Learned estimates of DFT results for known or invented materials (not calculations):

* V3Ba on an a-ZrO2 substrate: ML-r²SCAN (remark: a learned potential made the glass) work of separation W_sep without relaxation 2.59 J m⁻²
* crystalline Zr3HfC4 on amorphous Al2O3 with 2 O/nm² between them: ML-r²SCAN (remark: a learned potential made the glass) work of separation W_sep without relaxation 3.19 J m⁻²
* crystalline Zr3WN4 on an a-Al2O3 substrate, with 4.5 O/nm² at the interface: ML-r²SCAN (remark: a learned potential made the glass) work of separation W_sep without relaxation 4.43 J m⁻²
* Mo3V on amorphous HfO2 with 2 O/nm² between them: ML-r²SCAN (remark: a learned potential made the glass) work of separation W_sep without relaxation 2.96 J m⁻²
* N3La on an a-Al2O3 substrate: ML-r²SCAN (remark: a learned potential made the glass) work of separation W_sep without relaxation 1.67 J m⁻²
* Ni3Au on an a-HfO2 substrate: ML-r²SCAN (remark: a learned potential made the glass) work of separation W_sep without relaxation 1.30 J m⁻²
* Ag3W on amorphous Al2O3: ML-r²SCAN (remark: a learned potential made the glass) work of separation W_sep without relaxation 0.64 J m⁻²
* Cr3Hf on an a-HfO2 substrate: ML-r²SCAN (remark: a learned potential made the glass) work of separation W_sep without relaxation 3.44 J m⁻²
* largely disordered AgHf on an a-ZrO2 substrate: ML-r²SCAN (remark: a learned potential made the glass) work of separation W_sep without relaxation 3.59 J m⁻²
* AuCu on an a-SiO2 substrate: ML-r²SCAN (remark: a learned potential made the glass) work of separation W_sep without relaxation 0.20 J m⁻²
* largely disordered AuHf on amorphous HfO2 with 7 O/nm² between them: ML-r²SCAN (remark: a learned potential made the glass) work of separation W_sep without relaxation 4.24 J m⁻²
* crystalline Pd on an a-Al2O3 substrate: ML-r²SCAN (remark: a learned potential made the glass) work of separation W_sep without relaxation 0.98 J m⁻²
* crystalline GaWC2 on an a-Al2O3 substrate, with 2 O/nm² at the interface: ML-r²SCAN (remark: a learned potential made the glass) work of separation W_sep without relaxation 2.07 J m⁻²
* ReRh on an a-HfO2 substrate: ML-r²SCAN (remark: a learned potential made the glass) work of separation W_sep without relaxation 1.93 J m⁻²
* InLa on an a-Al2O3 substrate: ML-r²SCAN (remark: a learned potential made the glass) work of separation W_sep without relaxation 2.33 J m⁻²
* TiMg on an a-Al2O3 substrate: ML-r²SCAN (remark: a learned potential made the glass) work of separation W_sep without relaxation 1.97 J m⁻²